Values estimated by a neural network for known or invented materials:

Calculations on K2BeGeS4 in I-4 with ML-r2SCAN, without spin-orbit coupling, over all directions yield an average electron effective mass of 1.03 m_e.
Calculations on the LuGaI bilayer with ML-r2SCAN+rVV10 (remark: this method failed a lab check) yield a work of separation W<sub>sep</sub> of 0.253 J/m^2.